Calculated results with some random noise added

approximate HSE06 run on β-Ga2O3, calcium on the gallium site next to a zinc atom occupying a gallium site (remark: the host may rearrange around Ca_Ga–Zn_Ga(+1)) finished: ε(+1/0) − E_V = 0.33 eV